Machine-learning estimates, not calculations

* WSi2(001) deposited on GdTaO4(010): ML-predicted r²SCAN+rVV10 (remark: this method failed a lab check: work of separation) work of separation (WoS) 1.54 J m-2
* film of La(111) on WC-terminated ζ-Fe2N-structured W2C(110): ML-predicted r²SCAN+rVV10 (remark: this method has passed no lab check, and failed one on pairs that react) interfacial cleavage energy 3.61 J m-2